Estimates, from a fitted model

# ML-estimated enthalpy of formation ΔH_f [eV/at.]; ML-estimated Debye temperature [K]
LuCu intermetallic is -0.24 250
Co₂YGa intermetallic is -0.43 333
strontium tantalum antimonide (SrTaSb₂) is -0.68 202
Cl₃H₂Rb (P2₁2₁2₁, no. 19) is -1.26 167
tin aluminum oxide (Sn₀.₉₂Al₀.₀₈O₂) is -2.05 552
IReO4 is -1.23 178
MgNi intermetallic is -0.15 396
C₂CaO₆Zn is -2.10 513
NdOs₂ intermetallic is -0.14 203
calcium zinc oxide (CaZnO₂) is -2.52 488
barium lead oxide (BaPb₂O₅) is -1.56 281
Ba₅Ge₃Ir₂O₁₅ is -2.28 322
Cr₂.₂Au₁.₈ intermetallic is -0.02 285
europium fluorobromide is -3.34 221
NI is 0.57 120
Lu₅Ir₃ intermetallic is -0.83 195
FeLu₂Rb₂SSe₄ is -1.61 190
CrH₄LiNbO₄ is -1.56 491
Br₂Fe₃I₅S₃ is -0.33 140
cesium aluminum hydride (Cs₃AlH₆) is -0.33 191
magnesium cadmium cobalt telluride (MgCd₄CoTe₆) is -0.50 169
N₄O₉Si₆Sr₃ is -2.72 547
rubidium phosphide is -0.34 142
lanthanum nitride (LaN₂) is -1.05 391
Hf₂SSb₂ (P3̄m1, no. 164) is -0.98 238
sodium potassium cerium chloride (NaK₂CeCl₆) (Fm3̄m, no. 225) is -2.43 211
ZrRh₂ intermetallic (Fd3̄m, no. 227) is -0.67 330
Ca0.9Eu0.1Si2 (R-3m) is -0.42 413
As₂Bi₃F₁₉ is -2.29 217
GdS₃Y is -2.35 293
FeF4 is -2.03 291
calcium tantalum nitride (Ca₂TaN₃) is -1.42 392